Estimated by a model fitted to DFT

TiN(001)/N-ended MoN(11−20) | surrogate r2SCAN+rVV10 (remark: this method has passed no lab check, and failed one on pairs that react) | work of separation: 1.6 J/m²
ScB12(110)/Hf3AlN(010) stack | surrogate r2SCAN+rVV10 | work of separation: 5.2 J/m²
Fm-3m GeTe(100) on Pnma LaAsTe(101) | surrogate r2SCAN+rVV10 | work of separation: 0.5 J/m²
YSi(001)/Nb(110) stack | surrogate r2SCAN+rVV10 | work of separation: 2.8 J/m²
TmIn3(111)/HfRu(100) stack | surrogate r2SCAN+rVV10 | work of separation: 3.4 J/m²
Ca(111)/PtSi(111) | surrogate r2SCAN+rVV10 (remark: this method has passed no lab check, and failed one on pairs that react) | work of separation: 2.6 J/m²
Zr3GeO8(001)/TaON(11-1) stack | surrogate r2SCAN+rVV10 | work of separation: 2.3 J/m²
DyH2(110)/Sn(101) stack | surrogate r2SCAN+rVV10 | work of separation: 1.2 J/m²
P42/mnm TiO2(101) on Fm-3m SrSe(100) | surrogate r2SCAN+rVV10 | work of separation: 0.9 J/m²
Fe3O4(110)/Ge(110) stack | surrogate r2SCAN+rVV10 (remark: this method failed a lab check: work of separation) | work of separation: 1.7 J/m²
P4/nmm InBi(001) on I-4 ZnAl2Se4(001) | surrogate r2SCAN+rVV10 (remark: this method failed a lab check: work of separation) | work of separation: 0.4 J/m²
CoGa(110)/Nb3Al2C(110) stack | surrogate r2SCAN+rVV10 | work of separation: 3.4 J/m²